Approximate values from a learned model for real and hypothetical materials.

Task: estimate the ML-r2SCAN+rVV10 result for RbLiHfCl6 in P-31c.
Answer: conduction-band effective mass 11.3 m_0

Q: What does ML-r2SCAN, averaged at 300 K, over all directions give for Sn4Ge12Te9Se3S20 in P-1?
A: The ⟨mh*⟩ is 2.09 m_0.

Q: What does ML-r2SCAN+rVV10 give for non-crystalline P₄₈Te₃₃S₁₉ (remark: a learned potential made the glass)?
A: The formation energy is 0.09 eV atom⁻¹.

Q: What does ML-r2SCAN+rVV10 give for a TiN(001) coating on scheelite-type PbWO₄(101) (remark: this method failed a lab check)?
A: The separation work is 0.71 J m-2.

Q: What does ML-r2SCAN meta-GGA give for WMo₂La₂Sr₄N₉ in C2/c?
A: The estimated band-gap energy is 0.00 eV.

Q: What does ML-r2SCAN meta-GGA give for SnAl₃ZnAs₅ in C2?
A: The ΔHf is -0.47 eV atom⁻¹.

Task: estimate the ML-r2SCAN+rVV10, quasi-harmonic to first order result for Sn₃CTe₄ in R3m.
Answer: direction-averaged linear expansion coefficient αL(300 K) computed with the r2SCAN functional 12.0 10⁻⁶/K

Task: estimate the ML-RPBE result for the (110) surface plane of ZnBO₃ in Pm3̄m.
Answer: RPBE-calculated sulfur adsorption energy ΔE_S* 0.50 eV

Q: What does ML-r2SCAN+rVV10 with HSE06 band edges give for a NiAl(110) coating on TiO₂(100) (rutile type)?
A: The electron injection barrier is 0.29 eV.

Q: What does ML-HSE06 on a learned potential's paths give for V_{Ru} migration in RuP₄ in P1̄ (path: the easiest)?
A: The diffusion barrier is 3.12 eV.

Task: estimate the ML-HSE06 with spin–orbit coupling result for GaAs0.625Sb0.375/In0.75Al0.25As on GaAs0.625Sb0.375(001) (remark: this method failed a lab check).
Answer: valence band offset (GaAs₀.₆₂₅Sb₀.₃₇₅ relative to In₀.₇₅Al₀.₂₅As) 0.37 eV

Task: estimate the ML-r2SCANh result for Zn₃SrO₄ in Pmn2₁.
Answer: estimated band-gap energy 2.61 eV

Task: estimate the ML-r2SCAN meta-GGA result for non-crystalline Ta₀.₅₂Si₀.₃₅La₀.₁₃O₁.₁N₀.₇₃ (remark: a learned potential made the glass).
Answer: formation energy -2.21 eV atom⁻¹

Task: estimate the ML model of a dielectric-dependent hybrid with spin–orbit coupling result for the β-(AlₓIn₁₋ₓ)₂O₃ (x = 0.75)/β-Al₀.₂₅In₀.₅Ga₁.₂₅O₃ heterojunction, pseudomorphic on β-Al₁.₅Ga₀.₅O₃(2̄01) (remark: this method failed a lab check).
Answer: valence band offset (β-Al₁.₅In₀.₅O₃ relative to β-Al₀.₂₅In₀.₅Ga₁.₂₅O₃) -0.42 eV

Q: What does ML-r2SCAN with HSE06 band edges give for Ca on Sr's site in SrCa2SnSe4 in P2/m (in the growth that favours it most) (remark: further charges may be stable)?
A: The formation energy ΔEf with the Fermi level at the center of the bandgap is -0.14 eV.

Task: estimate the ML-r2SCANh result for ZnMg₃Te₄ in Pmn2₁.
Answer: optical permittivity ε_opt 5.34

Q: What does ML-r2SCAN+rVV10 give for CoKSe₂ in C2/c?
A: The shear modulus μ is 11.3 GPa.

Q: What does ML-r2SCAN+rVV10 with HSE06 band edges give for TiO₂(100) (P4₂/mnm) with an orthorhombic SiS₂(110) overlayer?
A: The valence band offset (SiS₂ relative to TiO₂) is 1.36 eV.

Task: estimate the ML-r2SCAN meta-GGA result for the (Ba_Sc + Sc_Ba) defect complex in CuScBaTe₃ in Cmcm (charge: 0).
Answer: close anti-site pair energy 2.61 eV

Task: estimate the ML-HSE06 with spin-orbit coupling where it matters, over all directions result for Ga₂SrB₂O₇ in Cmcm.
Answer: conduction-band effective mass 0.48 m_0

Q: What does ML-r2SCAN meta-GGA give for Rb₂SiOS₂ in C2/m (at 300 kelvin)?
A: The κ_lat without phonon-isotope scattering is 0.79 W/(m·K).

Task: estimate the ML-r2SCAN with HSE06's shift result for amorphous S83Ga8W5Ge4 oxide (remark: a learned potential made the glass; this method failed a lab check).
Answer: estimated Tauc band gap 5.04 eV

Task: estimate the ML-r2SCAN meta-GGA result for the (0001) surface plane of Nb₆Zn₁₂FeAs₆Ru₂ in P6₃/mmc.
Answer: vacuum work function 4.48 eV

Task: estimate the ML-r2SCAN+rVV10 result for Re(0001) on TeO2(100) (paratellurite structure) (remark: this method failed a lab check).
Answer: separation work 1.87 J m-2

Q: What does ML-r2SCAN meta-GGA give for Al₅TaTi in P4/mmm?
A: The estimated band-gap energy is 0.00 eV.

Task: estimate the ML-r2SCAN+rVV10 with HSE06 band edges result for In_{Cd} in Cd₂HgTe₂Se in Cmc2₁ (remark: further charges may be stable).
Answer: trap level Et − Ev (+/0) 1.00 eV

Q: What does ML-r2SCAN meta-GGA give for Cr₂CuSc₃ in P2₁/m?
A: The shear modulus μ is 35.9 GPa.

Task: estimate the ML-r2SCAN meta-GGA result for the (010) surface of Na3Y4AgSe4S4 in Cm (from the bulk band edges).
Answer: E_vac − E_VBM 4.93 eV

Q: What does ML-r2SCAN meta-GGA give for SrGe₂O₅ in P1̄?
A: The conduction-band effective mass is 0.38 m_0.

Task: estimate the ML-r2SCAN+rVV10 with HSE06 band edges result for cubic SrTiO₃(100) with an orthorhombic Y₃TaO₇(100) overlayer.
Answer: valence band offset (Y₃TaO₇ relative to SrTiO₃) 0.08 eV

Task: estimate the ML-DD-RSH-CAM result for Si_{Al} in Al₂Si₂O₇ in P4̄ (remark: further charges may be stable).
Answer: trap level Et − Ev (+/0) 8.15 eV

Q: What does ML-r2SCAN with HSE06's shift give for a-Ag₆₈Bi₁₈As₁₄ (remark: a learned potential made the glass; this method failed a lab check)?
A: The estimated Tauc band gap is 1.52 eV.